# Approximate values from a learned model for possibly hypothetical materials

ML-r2SCAN gives amorphous TiSe (atomic ratio Ti:Se = 29:71) (remark: a learned potential made the glass) a static dielectric constant of 20.
ML-r2SCAN predicts that amorphous Al–Zr–Si–O (19.4 at.% Al, 15 at.% Zr, 2.2 at.% Si and 63.4 at.% O) (remark: a learned potential made the glass) has a static dielectric constant of 14.
ML-r2SCAN predicts that amorphous In50Sn30Ga14Zn6 oxide (remark: a learned potential made the glass) has a static dielectric constant of 15.
ML-r2SCAN gives amorphous Si–Mg–O–N (34.8 at.% Si, 1.8 at.% Mg, 47.6 at.% O and 15.9 at.% N) (remark: a learned potential made the glass) a static dielectric constant of 5.2.
ML-r2SCAN predicts that amorphous Zn–Ge–Si–In–O (21.8 at.% Zn, 10.7 at.% Ge, 5.7 at.% Si, 2.9 at.% In and 58.9 at.% O) (remark: a learned potential made the glass) has a static dielectric constant of 10.
ML-r2SCAN gives amorphous Al44Si36Nb20 oxide (remark: a learned potential made the glass) a static dielectric constant of 8.
ML-r2SCAN gives amorphous Hf–Ti–O (29.3 at.% Hf, 4 at.% Ti and 66.7 at.% O) (remark: a learned potential made the glass) a static dielectric constant of 20.
ML-r2SCAN gives amorphous P–Lu–Al–O (15.3 at.% P, 13.2 at.% Lu, 5.4 at.% Al and 66.1 at.% O) (remark: a learned potential made the glass) a static dielectric constant of 8.
ML-r2SCAN predicts that amorphous K–B–Si–Al–O (17.5 at.% K, 13.5 at.% B, 10.8 at.% Si, 3.1 at.% Al and 55.2 at.% O) (remark: a learned potential made the glass) has a static dielectric constant of 5.8.
ML-r2SCAN predicts that amorphous Sn–Zn–Ga–O (26.6 at.% Sn, 6.5 at.% Zn, 2.9 at.% Ga and 64 at.% O) (remark: a learned potential made the glass) has a static dielectric constant of 14.
ML-r2SCAN gives amorphous Al–Ta–O–N (29.1 at.% Al, 9.7 at.% Ta, 47.7 at.% O and 13.5 at.% N) (remark: a learned potential made the glass) a static dielectric constant of 12.
ML-r2SCAN gives amorphous Ti83Nb17 oxide (remark: a learned potential made the glass) a static dielectric constant of 32.
ML-r2SCAN predicts that amorphous Hf–Na–O (27 at.% Hf, 12.7 at.% Na and 60.3 at.% O) (remark: a learned potential made the glass) has a static dielectric constant of 15.
ML-r2SCAN gives amorphous GeTeSe (atomic ratio Ge:Te:Se = 6:64:30) (remark: a learned potential made the glass) a static dielectric constant of 27.
ML-r2SCAN predicts that amorphous Al–Mg–O (27.6 at.% Al, 15.5 at.% Mg and 56.9 at.% O) (remark: a learned potential made the glass) has a static dielectric constant of 9.
ML-r2SCAN gives amorphous Zn–Ca–Sn–O (32.1 at.% Zn, 9.4 at.% Ca, 5.7 at.% Sn and 52.8 at.% O) (remark: a learned potential made the glass) a static dielectric constant of 13.
ML-r2SCAN gives amorphous Te66Nb34 oxide (remark: a learned potential made the glass) a static dielectric constant of 26.
ML-r2SCAN predicts that amorphous H45Y25C15N15 at 2.296 g/cm³ (remark: a learned potential made the glass) has a static dielectric constant of 15.
ML-r2SCAN predicts that amorphous B–Si–Bi–O (27 at.% B, 6.9 at.% Si, 4.6 at.% Bi and 61.4 at.% O) (remark: a learned potential made the glass) has a static dielectric constant of 5.3.
ML-r2SCAN predicts that amorphous Hf–P–In–O (24.5 at.% Hf, 6.2 at.% P, 2 at.% In and 67.4 at.% O) (remark: a learned potential made the glass) has a static dielectric constant of 14.
ML-r2SCAN predicts that amorphous AsSbTeSe (atomic ratio As:Sb:Te:Se = 29:21:13:37) (remark: a learned potential made the glass) has a static dielectric constant of 22.
ML-r2SCAN gives amorphous Al–B–Si–O–N (16.1 at.% Al, 13.2 at.% B, 12 at.% Si, 39.9 at.% O and 18.8 at.% N) (remark: a learned potential made the glass) a static dielectric constant of 6.5.
ML-r2SCAN gives amorphous Si64Ga20Ti16 oxide (remark: a learned potential made the glass) a static dielectric constant of 5.8.
ML-r2SCAN gives amorphous Hf–Nb–Ge–O (20.2 at.% Hf, 7.7 at.% Nb, 4.2 at.% Ge and 67.9 at.% O) (remark: a learned potential made the glass) a static dielectric constant of 18.
ML-r2SCAN gives amorphous Te–Zn–O (21.3 at.% Te, 18.1 at.% Zn and 60.6 at.% O) (remark: a learned potential made the glass) a static dielectric constant of 16.
ML-r2SCAN predicts that amorphous Hf–Al–O–N (23.3 at.% Hf, 14.9 at.% Al, 47.6 at.% O and 14.2 at.% N) (remark: a learned potential made the glass) has a static dielectric constant of 17.
ML-r2SCAN gives amorphous Hf–In–Ta–O (21.1 at.% Hf, 10.7 at.% In, 2.8 at.% Ta and 65.3 at.% O) (remark: a learned potential made the glass) a static dielectric constant of 18.
ML-r2SCAN gives amorphous ZrSe9 (remark: a learned potential made the glass) a static dielectric constant of 10.
ML-r2SCAN gives amorphous Al–Sc–Ta–Hf–O (19.9 at.% Al, 6.6 at.% Sc, 5.5 at.% Ta, 4.8 at.% Hf and 63.2 at.% O) (remark: a learned potential made the glass) a static dielectric constant of 14.
ML-r2SCAN predicts that amorphous Ta–Hf–Ge–O (15.1 at.% Ta, 9.6 at.% Hf, 6.2 at.% Ge and 69.2 at.% O) (remark: a learned potential made the glass) has a static dielectric constant of 15.
ML-r2SCAN gives amorphous Hf83S17 oxynitride with 16% N (remark: a learned potential made the glass) a static dielectric constant of 18.
ML-r2SCAN gives amorphous Sn–In–Ga–O (25.2 at.% Sn, 7.3 at.% In, 2.4 at.% Ga and 65 at.% O) (remark: a learned potential made the glass) a static dielectric constant of 15.